A fitted model's guesses.

When Zn2PN3(100) (Cmc2_1) covered by Pt3Te4(0001) (R-3m) is calculated with ML-r²SCAN+rVV10, the interface dipole potential step ΔV is -0.19 eV.
We ran ML-r²SCAN+rVV10 on GeS(001) (Pnma) covered by VN(100) (Fm-3m) and found that its interface dipole potential step ΔV is -0.27 eV.
We ran ML-r²SCAN+rVV10 on C(111) (Fd-3m) covered by CrB(111) (Cmcm), fit 2 and found that its interface dipole potential step ΔV is -1.26 eV.
We ran ML-r²SCAN+rVV10 on Pa-3 SrN2O6(100) on Fm-3m NaBr(100) and found that its interface dipole potential step ΔV is 0.17 eV.
When Y3TaO7(100) (C222_1) covered by GaP(110) (F-43m) is calculated with ML-r²SCAN+rVV10, the interface dipole potential step ΔV is 2.20 eV.
When Fdd2 Ag2O3(010) on P41212 TeO2(101) is calculated with ML-r²SCAN+rVV10, the interface dipole potential step ΔV is 0.46 eV.
We ran ML-r²SCAN+rVV10 on Fm-3m LuN(100) on R3m InSe(0001) and found that its interface dipole potential step ΔV is -0.69 eV.
When Amm2 BaTiO3(010) on Fm-3m SrF2(110), fit 3 is calculated with ML-r²SCAN+rVV10, the interface dipole potential step ΔV is 1.53 eV.